ML-r²SCAN predicts that amorphous Sb82Al15Ta3 oxide (remark: a learned potential made the glass) has a predicted E_gap (incl. tail states) of 2.50 eV.